According to ML-DFT (r2SCAN), fluorine in cobalt at 500 K has a free energy of segregation to grain boundaries of -1.31 eV.

According to ML-DFT (r2SCAN), hexagonal Y3Pd2PtIn3 in P-62m, no. 189 has a plasma frequency of 3.74 eV.

At the ML-DFT (r2SCAN) level, a pair of Al_Zn and Zn_Al antisite defects in cubic Zn3Al7 in Im-3m, no. 229 (charge: 0) shows an energy to exchange two nearby atoms of 0.13 eV.

According to ML-DFT (r2SCAN), (Ba,Ga)O_x-inserted amorphous SiO2/HfO2 (inserted cations: 50% Ba, 50% Ga) (remark: a learned potential made the glass; this method failed a lab check; the HfO2 is largely crystalline) has a threshold shift of -0.747 V.

According to ML-r²SCAN+rVV10 with HSE06 band edges, a film of ruthenium(0001) on barium oxide (001) has an electron barrier of 1.53 eV.

According to ML-r²SCAN+rVV10 with HSE06 band edges, HfPdSn(100) (F-43m)/platinum(II) sulfide (001) (P4_2/mmc) has a valence offset (film less substrate) of 0.54 eV.

At the ML-DFT (r2SCAN) level, hexagonal AgScSe2 in P6_322, no. 182 shows a hole mass of 0.46 m_e.

According to ML-hybrid DFT (HSE06), the (0001) surface of LiSrCrF6 in P312 (from the bulk band edges) has an ionization potential of 7.01 eV.